Neural-network predictions for known or invented materials.

Calculations on single-layer WSi$_2$N$_4$ supported on Zn(0001) with ML-r²SCAN+rVV10 yield a unrelaxed work of separation of 0.38 J/m². Calculations on single-layer GaS supported on Zn(10$\bar{1}$0) with ML-r²SCAN+rVV10 yield a unrelaxed work of separation of 0.31 J/m². With ML-r²SCAN+rVV10, we obtain for single-layer WSe$_2$ supported on In(001) a unrelaxed work of separation of 0.37 J/m². Calculations on monolayer Sb2Te3 on Cr(110) with ML-r²SCAN+rVV10 yield a unrelaxed work of separation of 3.34 J/m². Calculations on single-layer PtSe$_2$ supported on Nb$_2$CS$_2$ with ML-r²SCAN+rVV10 yield a unrelaxed work of separation of 0.31 J/m². Calculations on single-layer BiOI supported on PtTe with ML-r²SCAN+rVV10 yield a unrelaxed work of separation of 0.25 J/m². With ML-r²SCAN+rVV10, we obtain for single-layer Bi$_2$Te$_3$ supported on Sb(0001) a unrelaxed work of separation of 0.29 J/m². Calculations on single-layer GaSe supported on As(01$\bar{1}$2) with ML-r²SCAN+rVV10 yield a unrelaxed work of separation of 0.30 J/m². Calculations on monolayer WSSe (S side down) on Mg(0001) with ML-r²SCAN+rVV10 yield a unrelaxed work of separation of 0.53 J/m². With ML-r²SCAN+rVV10, we obtain for single-layer WSSe (S side down) supported on PtTe$_2$ a unrelaxed work of separation of 0.29 J/m². Calculations on single-layer SnS supported on Sc(10$\bar{1}$0) with ML-r²SCAN+rVV10 yield a unrelaxed work of separation of 4.75 J/m². With ML-r²SCAN+rVV10, we obtain for single-layer SnSe$_2$ supported on HfN(100) a unrelaxed work of separation of 2.98 J/m². With ML-r²SCAN+rVV10, we obtain for monolayer HfS2 on ZrC(100) a unrelaxed work of separation of 0.76 J/m². Calculations on single-layer PdS$_2$ supported on Pt$_3$Sn(111) with ML-r²SCAN+rVV10 yield a unrelaxed work of separation of 1.09 J/m². Calculations on single-layer WSSe (S side down) supported on Al(110) with ML-r²SCAN+rVV10 yield a unrelaxed work of separation of 0.59 J/m². With ML-r²SCAN+rVV10, we obtain for single-layer h-BN supported on 1T-TaS$_2$ a unrelaxed work of separation of 0.28 J/m².